Machine-learning estimates, not calculations

Within ML-predicted HSE06, W in place of one Zr atom paired with Y in place of one Zr atom in m-ZrO2 is found to have a charge-neutral pair binding energy of 3.36 eV.
Au on C's site next to O on C's site in 4H-SiC was studied in ML-predicted HSE06, where its binding energy with pair and constituents neutral equals 3.09 eV.
An O interstitial beside As substituting for Hf in HfO2 in Pca21 was studied in surrogate HSE06, where its binding energy evaluated at the host's own trapped hole's level equals -0.39 eV.
Within ML-predicted hybrid DFT (HSE06), a complex of the H interstitial and the vanadium interstitial in α-alumina is found to have a pair binding energy (energy released on pairing) for H_i[-1] + vanadium_i[-1] -> (H_i-vanadium_i)[-2] of 0.48 eV.
A Zr_Y substitution next to an extra, interstitial beryllium atom in cubic Y2O3 in Ia-3 was studied in ML-HSE06, where its reaction energy gain for Zr_Y(0) + Be_i(0) → Zr_Y–Be_i(0) equals 0.38 eV.
Within ML-HSE06, fluorine on the silicon site next to interstitial cobalt in silicon is found to have a binding energy (positive if they attract) (Fermi level at the conduction band's bottom) of 1.74 eV.
Al on Ga's site next to interstitial Cl in zinc-blende GaAs in F-43m was studied in ML-HSE06, where its binding energy (positive if they attract) (between neutral defects) equals 0.28 eV.
The Mn_Al substitutional defect directly beside substitutional Zn on the Al site in wurtzite AlN was studied in ML-HSE06, where its binding energy of the pair in charge state -1 equals 0.19 eV.
Within estimated HSE06, the nearest-neighbour pair of the N interstitial and a single Zr atom replacing Si in alpha-quartz SiO2 (remark: shallow levels aren't counted) is found to have a transition level below conduction band (+1/0) of 5.1 eV.
Within ML-estimated HSE06, a single Lu atom replacing Si as a nearest neighbour of Al on the Si sublattice in beta-Si3N4 is found to have a complex binding energy, Al_Si(-1) + Lu_Si(0) → Al_Si–Lu_Si(-1) of 0.24 eV.
Within ML-predicted HSE06, an extra, interstitial chromium atom beside antimony substituting for hafnium in Hf0.5Zr0.5O2 in hafnia's polar orthorhombic form, with Hf and Zr in alternate (001) planes is found to have a reaction energy gain for Sb_Hf(+1) + Cr_i(+2) → Sb_Hf–Cr_i(+3) of -0.04 eV.
F on N's site next to interstitial Be in wurtzite GaN was studied in ML-HSE06, where its energy gain upon F_N(+2) + Be_i(+2) → F_N–Be_i(+4) equals -1.8 eV.